Estimates for ideal, clean interfaces

formula & functional & remark & work of separation (WoS) [J/m²] \\
\hline
hexagonal Dy(0001) on hexagonal MnTe(10$\bar{1}$0) & estimated r2SCAN+rVV10 & this method failed a lab check: work of separation & 1.7 \\